Surrogate-model predictions

Within ML-estimated r2SCAN+rVV10, P-3m1 Ta2C(0001) on Cmcm YSi(001) is found to have a work of separation (WoS) of 3.2 J m-2.

a GaP(110)/ZnSiO3(110) stack was studied in ML-estimated r2SCAN+rVV10, where its work of separation (WoS) equals 0.5 J m-2.

Within ML-estimated r2SCAN+rVV10, La(111) bonded to ZnTiO3(0001) (remark: this method failed a lab check: a work of adhesion's change between two substrates) is found to have an interfacial cleavage energy of 2.2 J m-2.

Within ML-estimated r2SCAN+rVV10, a Ta6S(10-1)/Pd4S(001) stack is found to have a work of separation (WoS) of 4.4 J m-2.

Within ML-estimated r2SCAN+rVV10, a Zr5Al3C(10-11)/RbH(110) stack (remark: this method failed a lab check: work of separation) is found to have a work of separation (WoS) of 1 J m-2.

Within ML-estimated r2SCAN+rVV10, R-3m CuGaO2(01-12) on R-3m Sb2Te2Se(0001) is found to have a work of separation (WoS) of 0.4 J m-2.

Within ML-estimated r2SCAN+rVV10, a Hf3Ge(100)/SrRuO3(010) stack is found to have a work of separation (WoS) of 5.3 J m-2.

a VTc(100)/ScGe(111) stack was studied in ML-estimated r2SCAN+rVV10, where its work of separation (WoS) equals 3.7 J m-2.